Neural-network predictions for materials that may not exist (not first-principles results):

We ran ML-r2SCAN meta-GGA on AlCu₂InTe₄ (I-4) and found that its energy distance to the next-lowest conduction band with the same spin orientation is 0.30 eV. We ran ML-r2SCAN+U on SrMo2O2(As2O7)2 (P21/c) and found that its energy distance to the next-lowest conduction band with the same spin orientation is 0.00 eV. We ran ML-r2SCAN+U+rVV10 on As₄CoH₁₀O₁₆ (P-1) and found that its energy distance to the next-lowest conduction band with the same spin orientation is 0.71 eV. When As₄O₁₆PdV₃ (Pm) is calculated with ML-r2SCAN+U, the energy distance to the next-lowest conduction band with the same spin orientation is 0.17 eV. We ran ML-r2SCAN+U+rVV10 on Br₄I₈Na₆Ni₃ (Cmmm) and found that its energy distance to the next-lowest conduction band with the same spin orientation is 0.03 eV. When O₈PuRb₃V₂ (Amm2) is calculated with ML-r2SCAN meta-GGA, the energy distance to the next-lowest conduction band with the same spin orientation is 0.03 eV. We ran ML-r2SCAN meta-GGA on IrNa₃O₄ (Cmmm) and found that its energy distance to the next-lowest conduction band with the same spin orientation is 0.04 eV. We ran ML-r2SCAN+rVV10 on Cu₃I₄O₁₂Sr₃Ti₄ (C2/m) and found that its energy distance to the next-lowest conduction band with the same spin orientation is 0.08 eV. When KLaMnSe₃ (Cmcm) is calculated with ML-r2SCAN+rVV10, the energy distance to the next-lowest conduction band with the same spin orientation is 0.03 eV. When Ce₂KRb₃Se₆ (C2/m) is calculated with ML-r2SCAN+rVV10, the energy distance to the next-lowest conduction band with the same spin orientation is 0.00 eV. We ran ML-r2SCAN+U on Cu₃O₄Sr (Fmmm) and found that its energy distance to the next-lowest conduction band with the same spin orientation is 0.08 eV. We ran ML-r2SCAN meta-GGA on Ba₆O₁₂Ru₂Ti (C2/m) and found that its energy distance to the next-lowest conduction band with the same spin orientation is 0.02 eV. When YbMnO3 (P63cm) is calculated with ML-r2SCAN+U, the energy distance to the next-lowest conduction band with the same spin orientation is 0.00 eV. When V2PdO6 (P-31m) is calculated with ML-r2SCAN+U+rVV10, the energy distance to the next-lowest conduction band with the same spin orientation is 0.04 eV. We ran ML-r2SCAN meta-GGA on Sr2BiRuO6 (P21/c) and found that its energy distance to the next-lowest conduction band with the same spin orientation is 0.03 eV. We ran ML-r2SCAN+rVV10 on C14H14CuAs4O6 (P-1) and found that its energy distance to the next-lowest conduction band with the same spin orientation is 0.76 eV. We ran ML-r2SCAN+U on Li₂NpO₃ (Cmmm) and found that its energy distance to the next-lowest conduction band with the same spin orientation is 0.04 eV. We ran ML-r2SCAN+U on Mg₃₀NiSe₃₂Zn (P4/mmm) and found that its energy distance to the next-lowest conduction band with the same spin orientation is 0.23 eV. We ran ML-r2SCAN+U on F₁₃K₃Mn₃Rb₃ (P2₁/c) and found that its energy distance to the next-lowest conduction band with the same spin orientation is 0.02 eV. We ran ML-r2SCAN+U on Ce₄Cs₈F₂₄K₃Rb (P2₁/m) and found that its energy distance to the next-lowest conduction band with the same spin orientation is 0.11 eV. We ran ML-r2SCAN+U on Br₆CeKRb₂ (Fm-3m) and found that its energy distance to the next-lowest conduction band with the same spin orientation is 0.00 eV. We ran ML-r2SCAN meta-GGA on Mn₃Nd₂Sb₄Te₁₂ (P-1) and found that its energy distance to the next-lowest conduction band with the same spin orientation is 0.06 eV. We ran ML-r2SCAN+U on BiMnO₈Te₂ (P-6) and found that its energy distance to the next-lowest conduction band with the same spin orientation is 0.53 eV. When IrNiO₆Zn₂ (R3) is calculated with ML-r2SCAN meta-GGA, the energy distance to the next-lowest conduction band with the same spin orientation is 0.23 eV.